Estimated by a model fitted to DFT

θ-Al$_2$O$_3$ in C2/m, complex formed by a N-for-O substitution and an As-for-Al substitution by ML-predicted HSE06 (remark: shallow levels aren't counted) -> transition level ε(−/3−) measured from the VBM 6.54 eV